## Al4InLa3 in R-3m, No. 166
ML-DFT (r2SCAN) results
incompressibility: 58 GPa

## Nb2Bi24O41 in C2/c, No. 15
ML-DFT-PBEsol results
incompressibility: 56 GPa

## ZrSnF6 in Cmme
ML-r²SCAN+rVV10 results
incompressibility: 66 GPa

## Ag2VO8P2 in P21/c, No. 14
ML-r²SCAN+U results
incompressibility: 69 GPa

## Ca5Mg5Al2Ga3Si5As5 in Pca21
ML-DFT (r2SCAN) results
incompressibility: 61 GPa

## Al3Sr2Ge in R-3m, No. 166
ML-DFT (r2SCAN) results
incompressibility: 52 GPa

## Pd3MgGa2 in Pm, No. 6
ML-DFT (r2SCAN) results
incompressibility: 128 GPa

## BaCuMg(PO4)2 in P-1
ML-DFT (r2SCAN) results
incompressibility: 80 GPa

## InCuAgTe3 in Cc, No. 9
ML-r²SCAN+rVV10 results
incompressibility: 50.7 GPa

## Y4InGe3 in Pmm2
ML-DFT (r2SCAN) results
incompressibility: 79 GPa

## Cr47SiC48 in P-62m, No. 189
ML-DFT (r2SCAN) results
incompressibility: 335 GPa

## KTa6Se8 in P-3
ML-DFT (r2SCAN) results
incompressibility: 92 GPa

## Au3K5Cs2 in Cmc21, No. 36
ML-r²SCAN+rVV10 results
incompressibility: 9.5 GPa

## GaCo3TaTi in P3m1, No. 156
ML-DFT (r2SCAN) results
incompressibility: 200 GPa

## CoFe2VTaO9 in P1, No. 1
ML-r²SCAN+rVV10 results
incompressibility: 171 GPa

## VNaSe2 in Fd-3m, No. 227
ML-DFT (r2SCAN) results
incompressibility: 56 GPa

## AlRh2F6 in C2/m, No. 12
ML-DFT (r2SCAN) results
incompressibility: 54 GPa

## Ga2Ni in I4/mmm, No. 139
ML-r²SCAN+rVV10 results
incompressibility: 130 GPa

## BaLaGe4Pt3Rh in P-4m2, No. 115
ML-DFT (r2SCAN) results
incompressibility: 110 GPa

## Mo4K3Cs3H2O16 in P4mm, No. 99
ML-DFT (r2SCAN) results
incompressibility: 25.0 GPa

## Au4Pd3Ni in Pm, No. 6
ML-DFT (r2SCAN) results
incompressibility: 166 GPa

## SnNb3Ta32B33 in Pm, No. 6
ML-DFT (r2SCAN) results
incompressibility: 289 GPa

## K6Rb4Ba2MgH16 in C2/c
ML-DFT (r2SCAN) results
incompressibility: 16.2 GPa

## Ga36SnNb17 in P-6, No. 174
ML-DFT (r2SCAN) results
incompressibility: 141 GPa